A fitted model's guesses for possibly hypothetical materials:

According to ML-HSE06, Lu<sub>3</sub>Al<sub>3</sub>Mo<sub>2</sub>WO<sub>18</sub> in P2<sub>1</sub>/m has an estimated E<sub>g</sub> of 3.8 eV.

According to an ML model of a dielectric-dependent hybrid+SOC, NaSbO<sub>3</sub>/BiInO<sub>3</sub> grown on SrZrO<sub>3</sub>(001) (remark: this method failed a lab check) has a valence-band offset (NaSbO<sub>3</sub> minus BiInO<sub>3</sub>) of -1.0 eV.

According to ML-r2SCAN+rVV10, C2/m CuNbO3(110) on P-4m2 InGaSb2(100) [zincblende (110)] (remark: this method failed a lab check) has a W<sub>sep</sub> of 0.6 J/m2.

At the ML-r2SCAN with HSE06's shift level, amorphous silicon phosphorus oxynitride (Si<sub>0.89</sub>P<sub>0.11</sub>O<sub>0.543</sub>N<sub>1.008</sub>) (remark: a learned potential made the glass; this method failed a lab check) shows an estimated optical gap E<sub>opt</sub> from Tauc extrapolation of 4.9 eV.